According to ML-r2SCAN+rVV10 with HSE06 band edges, an In_{Cd} center in Cd3Zn2BeS6 (space group Pm) (Δμ at the growth limit of lowest defect ΔH_f) (remark: further charges may be stable) has a formation energy with the Fermi level at midgap of -0.27 eV.

According to ML-HSE06 + SOC, the In0.75Al0.1875Ga0.0625As–Hg0.3125Cd0.6875Se heterointerface on a (001) InP substrate (remark: this method failed a lab check) has a valence-band edge of In0.75Al0.1875Ga0.0625As above that of Hg0.3125Cd0.6875Se of 0.40 eV.

At the ML-r²SCAN level, amorphous Si0.79Al0.18Y0.03OxNy (N/(N+O) = 0.24) (remark: a learned potential made the glass) shows an estimated bandgap energy with band tails included of 3.84 eV.

According to ML-r2SCAN and r2SCAN+rVV10, HgMg2S3 (space group Cc) has a static dielectric constant ε_0 of 9.2.

At the ML-r2SCAN and HSE06 level, Sc2Si2O7 (space group P43212) shows a static dielectric constant ε_0 of 11.3.

According to ML-r2SCAN+rVV10 with HSE06 band edges, the SrCu2O2(100)/ilmenite-type CaSnO3(0001) interface has a valence-band edge of SrCu2O2 above that of CaSnO3 of 2.71 eV.

According to ML-HSE06, NdRbTe2 (space group R-3m) has a high-frequency relative permittivity of 5.72.

According to ML-r2SCAN+rVV10, amorphous Al66La31Sc3 oxynitride with 11% N (remark: a learned potential made the glass) has a formation energy relative to the pure elements of -3.18 eV/atom.

According to ML-HSE06 + SOC, ZnS0.0625Te0.9375/GaAs0.5625Sb0.4375 on GaAs(001) (remark: this method failed a lab check) has a conduction-band edge of GaAs0.5625Sb0.4375 above that of ZnS0.0625Te0.9375 of -0.46 eV.

At the ML-GW (G₀W₀@r2SCAN) level, NiBa3Sb2O9 (space group P1) shows an estimated bandgap energy of 3.03 eV.

At the ML-r²SCAN level, Ir2AuZn8 (space group Cmmm) shows a formation energy per atom of -0.23 eV/atom.

At the ML-r²SCAN level, the (109) surface of Co2W (space group I4/mmm) shows a workfunction of 4.85 eV.

At the ML-HSE06 level, InCd2LiTe4 (space group I-42m) shows an estimated bandgap energy of 1.96 eV.

At the ML-r2SCAN with HSE06's shift level, amorphous HfO2-Ta2O5-Lu2O3 (21.9 mol% Ta2O5 and 15.1 mol% Lu2O3, balance HfO2) (remark: a learned potential made the glass; this method failed a lab check) shows an estimated E_g (Tauc) of 4.97 eV.

According to ML-r²SCAN, the (20-1) surface of Th6PtC4 (space group C2/m) has a workfunction of 3.02 eV.

According to ML-r2SCAN+rVV10 with HSE06 band edges, Fm-3m SrF2(111) on P21212 As2SO6(001) has a valence-band edge of SrF2 above that of As2SO6 of -1.62 eV.